Rough figures, taken from calculations and perturbed at random.

We report the approximate r2SCAN diffusional activation energy for diffusion of silver-site niobium via silver vacancies in Ag as 1.39 eV.
The approximate r2SCAN number for the diffusional activation energy of Mg migration by the vacancy mechanism in Nb (Im-3m, bcc, on Nb's site, paired with a vacancy of Nb) is about 3.47 eV.
Q: What is the approximate r2SCAN+rVV10 with HSE06 band edges CBO (ZnSnSb2 − ScPdSb) for cubic ScPdSb(110) covered by tetragonal ZnSnSb2(110)? A: about -0.2 eV.
This section concerns nitrogen substituted for antimony at the interface of InAs grown on GaSb(001) (1.33×10¹⁴ per cm²), whose impurity segregation energy (interface minus bulk GaSb) in approximate r2SCAN is -0.33 eV.
For AlAs0.0625Sb0.9375/InAs0.9375Sb0.0625, (001) orientation, at the in-plane lattice constant of GaSb, approximate HSE06 + SOC gives the VBO (AlAs0.0625Sb0.9375 − InAs0.9375Sb0.0625) as about -0.02 eV.
Density functional theory with approximate r2SCAN puts the unrelaxed work of adhesion for crystalline W3AlN4 deposited on Al2O3 (remark: a learned potential made the glass) at 1.4 J/m^2.
In the approximate r2SCAN description of diffusion of silicon-site phosphorus via silicon vacancies in 3C-SiC (F-43m, No. 216, neutral charge state, unpaired electrons: 1), the 3D migration barrier is 3.77 eV.
The approximate HSE06 + SOC number for the electron SBH shift of the P-doped a-Ti0.50Si0.50/Si contact (wide-cell sample 1, dopant on Si site 8 in plane 5, with 4 Si neighbors) is about -0.45 eV.
For the tetragonal CdGeAs2(101)/tetragonal ZrSiO4(100) interface, the W_sep expected from approximate r2SCAN+rVV10 is 0.78 J/m^2.
Our approximate r2SCAN+rVV10 estimate of the W_sep for the hexagonal WN(10-10)/monoclinic LaVO4(011) interface (remark: this method failed a lab check: work of separation) is about 0.46 J/m^2.
In approximate r2SCAN+rVV10 with HSE06 band edges, the VBO (K3P − CaF2) associated with cubic CaF2(111) covered by hexagonal K3P(10-10) is 6.6 eV.
Evaluating the p-type barrier height for VIr on α-Ga2O3(11-20) (remark: this method failed its lab check) with approximate r2SCAN with HSE06 band edges gives about 4.02 eV.
The value we adopt for the approximate HSE06 binding energy E_b (energy released on pairing) for (F(S)-V(Mo))′ from F(S)^{×} + V(Mo)′ of substitutional fluorine on the sulfur site adjacent to a missing molybdenum atom in 2H-MoS2 is about 2.47 eV.
